# Machine-learning estimates (not first-principles results)

ML-r2SCAN+rVV10 gives V$_{6}$WSe$_{11}$S$_{3}$ (R3, #146) a m$_{e}$* of 2.8 m0.

ML-r²SCAN predicts that Ca$_{2}$ScCrS$_{2}$O$_{6}$ (Immm, #71) has a m$_{e}$* of 1.22 m0.

ML-r²SCAN gives ordered Na$_{0.5}$Li$_{0.5}$F (R$\bar{3}$m, #166) a m$_{e}$* of 0.62 m0.

ML-r2SCAN+U predicts that Ca7Cu17O24 (Pmm2) has a m$_{e}$* of 2.39 m0.

ML-r2SCAN+rVV10 gives Rb$_{2}$MgSnCl$_{6}$ (Fm$\bar{3}$m, #225) a m$_{e}$* of 0.57 m0.

ML-r2SCAN+rVV10 gives Cs6RaCl8 (Fm-3m) a m$_{e}$* of 0.45 m0.

ML-r2SCAN+rVV10 gives K$_{2}$SBr$_{2}$Cl$_{4}$ (I4/m, #87) a m$_{e}$* of 0.52 m0.

ML-r2SCAN+rVV10 predicts that Mg$_{4}$BeSi$_{3}$Sn$_{2}$As$_{10}$ (P$\bar{1}$, #2) has a m$_{e}$* of 0.37 m0.

ML-r2SCAN+rVV10 predicts that C$_{12}$H$_{19}$Cl$_{3}$O$_{2}$ (P2$_{1}$, #4) has a m$_{e}$* of 7.7 m0.

ML-r²SCAN predicts that Ca$_{3}$Ga$_{2}$O$_{6}$ (I4/mmm, #139) has a m$_{e}$* of 0.44 m0.

ML-r²SCAN predicts that Y$_{2}$As$_{4}$O$_{9}$ (P$\bar{1}$, #2) has a m$_{e}$* of 1.92 m0.

ML-r²SCAN gives Ba$_{6}$Y$_{2}$Ti$_{4}$O$_{17}$ (P6$_{3}$/mmc, #194) a m$_{e}$* of 3.3 m0.